Estimates, from a fitted model

# ML-estimated band-gap energy [eV]; ML-estimated Debye temperature [kelvin]; ML-estimated thermal conductivity [W/(cm K)]
Fe3P1.96Nb0.04H2O10 (#14): 2.14 503 0.052
Cu0.65Ga0.5842Al0.0307Ge0.375S2: 2.32 327 0.019
Ba3Cu0.2Mg0.8IrO6: 0.78 310 0.017
KPb0.2Sn0.8I3: 1.50 120 0.0031
Y4Ga0.85In0.15SbS9: 2.09 300 0.009
Ag2CdGeO1.2Se2.8: 1.63 173 0.0043
Sr2GeS4: 3.11 255 0.013
LuGa3S6: 2.95 280 0.015
Sn6GeO8: 2.21 261 0.021
Ca1.7Sr0.3B5H2ClO10: 6.81 545 0.024
CuAuS2: 0.80 205 0.023
TeCl2: 2.32 148 0.012
HgAlSbTe: 0.93 188 0.016
CsZr1.1W0.9O6: 3.60 336 0.019
Pb2AgCl5: 3.47 151 0.0038
H11C10S2F: 2.95 246 0.026
Rb2CdGe2Se6: 2.17 159 0.0061
Zn0.1Cd0.4In2.25Ag0.25Te4: 0.79 164 0.009
CdAs1.3P0.7 (#98): 1.18 234 0.022
MoCo3As6O20: 2.63 406 0.042
FePS4: 1.70 273 0.036
Ca0.97Cu0.03MnGe2O6: 3.35 446 0.038
HgAsAgS4 (#7): 2.00 177 0.0050
Bi2Sc3KO8: 3.22 386 0.019